{"compound": "CsScGa4Se8 (101) surface", "space_group": "P-42m, tetragonal", "system": "from the bulk band edges", "method": "ML-r²SCAN+rVV10", "valence band maximum below the vacuum level [eV]": 5.76}
{"compound": "C10H21NO7 (001) surface", "space_group": "P21, monoclinic", "system": "from the bulk band edges", "method": "ML-r²SCAN+rVV10", "valence band maximum below the vacuum level [eV]": 5.92}
{"compound": "Ba2Sn3O8", "space_group": "C2/m", "system": "(111) surface, from the bulk band edges", "method": "ML-r2SCAN", "valence band maximum below the vacuum level [eV]": 6.16}
{"compound": "Cs2OSeCl4 (011) surface", "space_group": "Cmcm, orthorhombic", "system": "from the bulk band edges", "method": "ML-r2SCAN", "valence band maximum below the vacuum level [eV]": 6.49}
{"compound": "Ag8Cd15Al8SnS32 (210) surface", "space_group": "I-4, tetragonal", "system": "from the bulk band edges", "method": "ML-HSE06", "valence band maximum below the vacuum level [eV]": 5.74}
{"compound": "Sc9In3GeO20", "space_group": "Cc", "system": "(010) surface, from the bulk band edges", "method": "ML-r2SCAN", "valence band maximum below the vacuum level [eV]": 6.58}
{"compound": "LiBiHfS4 (301) surface", "space_group": "Imma, orthorhombic", "system": "from the bulk band edges", "method": "ML-r2SCAN", "valence band maximum below the vacuum level [eV]": 5.63}
{"compound": "CSiO4 (001) surface", "space_group": "I41/a, tetragonal", "system": "from the bulk band edges", "method": "ML-HSE06", "valence band maximum below the vacuum level [eV]": 9.98}